Estimates, from a fitted model

Columns: ML-estimated volume modulus [GPa]; ML-estimated atomic volume [Å³]
F10 Si1 Zn1 Zr1 55 12.72
F6 P1 S1 Sb1 12.6 17.26
Bi4 Na1 O12 Sc1 Si2 82 13.88
Cu0.59Co2.41O4 188 9.45
Nb2.85Pt0.15Sn0.9 174 18.35
Ni3O 184 10.09
Al1 As1 Nb2 154 16.96
LiNiP0.94As0.06O4 99 9.82